Estimates, from a fitted model

Each compound, then its ML-estimated hardness [gigapascals]
LiSi5: 7.4
calcium bromide chloride: 0.57
Zr2Cs3As5S18: 1.32
Y3SnCr3Co2: 5.6
NbSrB4: 18.9
HoTi2B: 5.6
TiNiIn: 6.2
Sn9ZnCa25Ge4: 2.36
AsRhS4: 2.83
LaAl1.07Si0.93: 4.67
La0.95Pr0.05CdGe3: 3.28
Cr2Y2C3: 10.7
RhN: 13.7
Al2SiCl2O4: 6.2
Mo3Eu4: 1.42
Au0.95Fe0.05: 1.55
RbZrAgSe3: 1.40
SbPbS (No. 198): 1.04
TbVMoRu (Pm-3m): 4.69
La0.57Ho0.43: 0.55
Mn2GaB2 (Cmmm): 7.3
Ti3GeSi0.6C1.4: 3.44
V3Ga0.49Sn0.51: 7.1
ZrVZnW (Im-3m): 5.9